- lanthanum tantalum oxynitride (LaTaON2) in P21/c: ML-r²SCANh formation enthalpy -2.27 eV atom⁻¹
- K5VCr3Te6S3 in R3m: ML-r²SCAN+rVV10 formation enthalpy -0.96 eV atom⁻¹
- Sc5Zn3Sn2Pd5Rh5 in P4mm: ML-r2SCAN meta-GGA formation enthalpy -0.85 eV atom⁻¹
- SrAgOF in P4/nmm: ML-r2SCAN meta-GGA formation enthalpy -2.35 eV atom⁻¹
- Fe2RuTe6 in P-31m: ML-r²SCAN+rVV10 formation enthalpy -0.10 eV atom⁻¹
- Ba2HfAu4 intermetallic in I4/mmm: ML-r2SCAN meta-GGA formation enthalpy -0.68 eV atom⁻¹
- SrAu2Sc4 intermetallic in P42/mnm: ML-r2SCAN meta-GGA formation enthalpy -0.52 eV atom⁻¹
- Mg3Ag3AuZn2 intermetallic in P-62m: ML-r2SCAN meta-GGA formation enthalpy -0.20 eV atom⁻¹
- Y3Mg2RhIr2Zn in Amm2: ML-r2SCAN meta-GGA formation enthalpy -0.72 eV atom⁻¹
- potassium magnesium rhodium fluoride (KMgRhF6) in Imma: ML-r2SCAN meta-GGA formation enthalpy -2.77 eV atom⁻¹
- K4P2S6·6H2O in P21/c: ML-r2SCAN meta-GGA formation enthalpy -1.08 eV atom⁻¹
- cesium barium gallium fluoride (CsBa2Ga2F11) in I4/mmm: ML-r2SCAN meta-GGA formation enthalpy -3.48 eV atom⁻¹
- ZnGa3Fe3 in Pm: ML-r2SCAN meta-GGA formation enthalpy -0.02 eV atom⁻¹
- AcNb2Cd2BiTe4O19 in Cm: ML-r2SCAN meta-GGA formation enthalpy -1.85 eV atom⁻¹
- K4GeTe6 in P21/c: ML-r²SCAN+rVV10 formation enthalpy -0.79 eV atom⁻¹
- CNd3Hf3SbO14 in P3121: ML-r2SCAN meta-GGA formation enthalpy -3.14 eV atom⁻¹